Provenance: each value below was estimated by a machine-learned model emulating the named method, and none was calculated or measured. Some random noise has been added.

The table lists the ML-estimated hybrid DFT (HSE06) binding energy (positive if they attract) (between neutral defects) for Cr on Ge's site next to Ru on Ge's site in zinc-blende SiGe (F-43m, an ordered alloy) as about 0.3 eV.
Density functional theory with ML-estimated hybrid DFT (HSE06) puts the binding energy (energy released on pairing) for neutral pair from neutral constituents for the complex formed by substitutional B and substitutional Zr in diamond-cubic Ge (Fd-3m, no. 227) at 0.5 eV.
Next is TiN (001)/Zr-terminated aluminium diboride-structured ZrB2 (0001) with fluorine at 11.5 atoms per nm² between film and substrate (remark: not checked against measurements), where ML-estimated DFT (r2SCAN) puts the impurity-modified work of separation at 0.3 J m⁻².
In ML-estimated hybrid DFT (HSE06), the interstitial trapping energy (energy before capture minus energy after, neutral charge states throughout) associated with interstitial zirconium added to a vacancy with four Ge on neighbouring lattice sites in Si-I is 2.96 eV.
In ML-estimated r2SCAN+rVV10, the separation energy per unit area (after relaxation, impurity kept on the side that minimizes the energy) associated with the RuAl (110)/MnP-structured NiGe (011) interface after the addition of boron impurities at 9.1e14 cm⁻² (remark: this method has passed no lab check, and failed one on pairs that react) is 2.9 J m⁻².
